Surrogate-model predictions

tantalum monoboride (010) (Cmcm) on magnesium fluoride (110) (P42/mnm) by surrogate r2SCAN+rVV10 (remark: this method failed a lab check: work of separation) => work of separation 1.36 J/m²
cobalt monogermanide (001) (C2/m) on Zr5Te6(10-10) (P-3m1) by surrogate r2SCAN+rVV10 => work of separation 2.36 J/m²
TiRe(110) (Pm-3m) on magnesium metagermanate (110) (C2/c) by surrogate r2SCAN+rVV10 (remark: this method failed a lab check: work of separation) => work of separation 1.65 J/m²
Pna21 MgSiN2(010) on Fm-3m Rb2O(111) by surrogate r2SCAN+rVV10 => work of separation 0.47 J/m²